Estimated by a model fitted to DFT

compound & method & remark & work of separation [J/m²] \\
\hline
CsCl-type HoRh (111) on top of tetragonal Mo$_{3}$B$_{2}$ (110) & surrogate r²SCAN+rVV10 & - & 4.32 \\
orthorhombic Al$_{4}$CO$_{4}$ (110) on top of orthorhombic SrCaGe (100) & surrogate r²SCAN+rVV10 & - & 1.54 \\
film of Ga (010) on Al-terminated Ti$_{2}$AlC (0001) & surrogate r²SCAN+rVV10 & this method has passed no lab check, and failed one on pairs that react & 2.01 \\
hexagonal MoN (10$\bar{1}$1) on top of tetragonal Ba$_{4}$As$_{2}$O (101) & surrogate r²SCAN+rVV10 & this method failed a lab check: work of separation & 1.28 \\
orthorhombic CuTe (001) on top of orthorhombic YCuS$_{2}$ (100) & surrogate r²SCAN+rVV10 & this method failed a lab check: work of separation & 0.34 \\
P4132 Mo3Al2C(110) on Pm-3m CoAl(110) & surrogate r²SCAN+rVV10 & - & 3.8 \\
hexagonal TaB$_{2}$ (10$\bar{1}$1) on top of body-centered cubic Ra (110) & surrogate r²SCAN+rVV10 & - & 1.64 \\
cubic HfPdSn (110) on top of monoclinic ZrS$_{3}$ (001) & surrogate r²SCAN+rVV10 & - & 1.36 \\
L12 Ni$_{3}$Si (111) on top of trigonal Li$_{2}$CeP$_{2}$ (0001) & surrogate r²SCAN+rVV10 & this method failed a lab check: work of separation & 1.45 \\
cubic TaN (100) on top of cubic VN (100) & surrogate r²SCAN+rVV10 & - & 1.94 \\
Im-3m W(111) on P-3m1 Pr2O2Se(0001) & surrogate r²SCAN+rVV10 & this method failed a lab check: work of separation & 2.08 \\
cubic LaNi$_{2}$ (111) on top of 413 MAX phase AlTi$_{4}$N$_{3}$ (0001) & surrogate r²SCAN+rVV10 & - & 2.94 \\